Machine-learning estimates for known or invented materials

monoclinic Tb2OS2 in P21/c, No. 14, at 300 kelvin by ML-DFT-r2SCAN → median speed (heat carriers) 2.4 km/s
rhombohedral Pt5LaSb in R-3, No. 148 by ML-DFT-r2SCAN → rms Fermi velocity 2.8 ×10⁵ m/s
monoclinic Rh2Cu3Y in C2/m, No. 12 by ML-DFT-r2SCAN → interband ε2 (0.75 eV) 57
hexagonal IrCoTa in P63/mmc, No. 194 by ML-DFT-r2SCAN → reflectance (450 nm) 55 %
cubic Zn2Zr4N in Fd-3m, No. 227 by ML-r2SCAN+rVV10 → estimated band gap with spin-orbit coupling 0.0 eV
orthorhombic GdHoSe3 in Cmcm, No. 63 by ML-r2SCAN+rVV10 shifted to the HSE06 gap → direct absorption at 589 nm 3 per μm
La20Al4In6Ag3Pt in Pm by ML-DFT-r2SCAN → cohesive energy with spin-orbit coupling 4.0 eV/atom
TiHf2In in P4/mmm by ML-DFT-r2SCAN → formation energy with spin-orbit coupling -0.1 eV/atom
triclinic C8H10Br2N6O2Co in P-1, No. 2 by ML-r2SCAN+rVV10 shifted to the HSE06 gap → Abbe number 35
Ba2Zr3O8 in C2/m by ML-r2SCAN+SOC → r2SCAN gap with the coupling 4.5 eV
rhombohedral C8H12FeCs2N12 in R-3, No. 148 by ML-r2SCAN+rVV10 shifted to the HSE06 gap → refractive index at 589 nm (along c) 1.7
Ba2ScHfPd2 in Ibam by ML-DFT-r2SCAN → states at Fermi level with spin-orbit coupling 1.0 per eV per atom
monoclinic WAg2Te4O12 in C2/c, No. 15 by ML-r2SCAN shifted to the HSE06 gap → refractive index at long wavelengths 2.1
triclinic Al7Mn12MgS in P1, No. 1 by ML-DFT-r2SCAN → absorption of a small sphere in water (700 to 1350 nm) 4.5 μm²/μm³
Mg9Sc3Nb2Al10 in Pmm2 by ML-DFT-r2SCAN → resistivity times mean free path along worst axis 42 ×10⁻¹⁶ Ω m²
orthorhombic InMnCuSe3 in C2221, No. 20 by ML-r2SCAN+rVV10 shifted to the HSE06 gap → onset of direct absorption at 1 per μm 1.5 eV
K2Rb2SrCaCl8 in P-1 by ML-r2SCAN+SOC → valence spin splitting 0.0 meV
tetragonal Al6ScNb in P4/mmm, No. 123 by ML-DFT-r2SCAN → reflectance (450 nm) 54 %
tetragonal Cu4YBaP4 in P4/mmm, No. 123 by ML-DFT-r2SCAN → volume 17 Å³/atom
cubic HgSr3Te4 in P-43m, No. 215, Hg_Sr center, growth conditions giving the lowest defect formation energy by ML-r2SCAN+rVV10 with HSE06 band edges (remark: further charges may be stable) → formation energy with Fermi level at valence band top (charge +2) 0.2 eV
Co(0001) on WC-ended W2C(110) (ζ-Fe2N structure) by ML-r2SCAN+rVV10 (remark: this method failed a lab check) → contact angle 46 degrees
V7ZnSbP4Ir6 in I222 by ML-DFT-r2SCAN → resistivity times mean free path along best axis 25 ×10⁻¹⁶ Ω m²
HfSn2S6 in P-31m by ML-r2SCAN shifted to the HSE06 gap+SOC → refractive index at 589 nm (across c) 3.3
BaSr3Ca2Mo3N10 in C2/c by ML-DFT-HSE06 → estimated least direct gap with spin-orbit coupling 3.2 eV